{"formula": "triclinic Er4Na4S7Se", "sg": "P-1, no. 2", "xc": "ML-HSE", "optical birefringence": 0.181}
{"formula": "trigonal BeSe", "sg": "P3_221, no. 154", "xc": "ML-HSE", "optical birefringence": 0.018}
{"formula": "trigonal Al2Ba3GeO8", "sg": "P-3m1, no. 164", "xc": "ML-HSE", "optical birefringence": 0.027}
{"formula": "monoclinic AsScSe3", "sg": "P2_1/m, no. 11", "xc": "ML-HSE", "optical birefringence": 0.767}
{"formula": "MgHfN2", "sg": "R-3m", "xc": "ML-r2SCAN, of the electrons alone, at long wavelengths", "optical birefringence": 0.370}
{"formula": "triclinic PSe4Sn", "sg": "P-1, no. 2", "xc": "ML-r2SCAN and r2SCAN+rVV10", "optical birefringence": 0.545}
{"formula": "monoclinic BaN4Nb2", "sg": "Cc, no. 9", "xc": "ML-r²SCAN", "optical birefringence": 0.190}
{"formula": "cubic Be3FeO4", "sg": "P-43m, no. 215", "xc": "ML-HSE06, on the structure from r2SCAN+U, of the electrons alone, at long wavelengths", "optical birefringence": 0.008}
{"formula": "MgZn2O3", "sg": "Immm", "xc": "ML-HSE06, of the electrons alone, at long wavelengths", "optical birefringence": 0.011}
{"formula": "monoclinic I2MnO6", "sg": "P2_1, no. 4", "xc": "ML-r2SCANh, of the electrons alone, at long wavelengths", "optical birefringence": 0.177}
{"formula": "triclinic O2RbYb", "sg": "P1, no. 1", "xc": "ML-HSE", "optical birefringence": 0.091}
{"formula": "Zn5Ga3Al2As5S5", "sg": "Pmm2", "xc": "ML-HSEsol, of the electrons alone, at long wavelengths", "optical birefringence": 0.046}
{"formula": "tetragonal Au2BaO8Sr4", "sg": "I4/mmm, no. 139", "xc": "ML-HSE", "optical birefringence": 0.203}
{"formula": "orthorhombic Al2O5Ti", "sg": "Cmcm, no. 63", "xc": "ML-HSE", "optical birefringence": 0.079}
{"formula": "triclinic CuO14S2Te2Y2", "sg": "P-1, no. 2", "xc": "ML-HSE", "optical birefringence": 0.115}
{"formula": "CdZnSi2P4", "sg": "I-4", "xc": "ML-r²SCAN", "optical birefringence": 0.017}
{"formula": "triclinic BGaO3", "sg": "P-1, no. 2", "xc": "ML-HSE06, on the structure from r2SCAN+U+rVV10, of the electrons alone, at long wavelengths", "optical birefringence": 0.101}
{"formula": "orthorhombic MnNb2O9Pb3", "sg": "F222, no. 22", "xc": "ML-r2SCAN+U and HSE06", "optical birefringence": 0.049}
{"formula": "Au2H8Hf2F6LiNO", "sg": "Cmcm", "xc": "ML-HSE", "optical birefringence": 0.175}
{"formula": "hexagonal CN2Ni", "sg": "P6_3/mmc, no. 194", "xc": "ML-HSE", "optical birefringence": 0.868}
{"formula": "orthorhombic AsH2KO4", "sg": "Fdd2, no. 43", "xc": "ML-HSE", "optical birefringence": 0.049}
{"formula": "rhombohedral Ca2NpO3Rb2Zr3", "sg": "R-3, no. 148", "xc": "ML-r²SCAN", "optical birefringence": 0.699}
{"formula": "rhombohedral AlGaLi2O4", "sg": "R-3m, no. 166", "xc": "ML-HSE", "optical birefringence": 0.089}
{"formula": "orthorhombic HgO3Zn2", "sg": "Cmc2_1, no. 36", "xc": "ML-HSE06, of the electrons alone, at long wavelengths", "optical birefringence": 0.035}
{"formula": "monoclinic P4Sc2Sr3", "sg": "C2/c, no. 15", "xc": "ML-HSEsol, of the electrons alone, at long wavelengths", "optical birefringence": 0.165}
{"formula": "trigonal O6Sc2W", "sg": "P321, no. 150", "xc": "ML-r²SCAN", "optical birefringence": 0.066}
{"formula": "orthorhombic CrO3Th", "sg": "Pnma, no. 62", "xc": "ML-r2SCAN and HSE06", "optical birefringence": 0.065}
{"formula": "monoclinic BaGe2O5", "sg": "C2/c, no. 15", "xc": "ML-HSE", "optical birefringence": 0.040}
{"formula": "orthorhombic BaNiO6Se2", "sg": "Pnma, no. 62", "xc": "ML-HSE", "optical birefringence": 0.103}
{"formula": "monoclinic Fe2P2S7", "sg": "P2_1/c, no. 14", "xc": "ML-HSE", "optical birefringence": 0.293}
{"formula": "NaYP2O7", "sg": "P21", "xc": "ML-HSE", "optical birefringence": 0.021}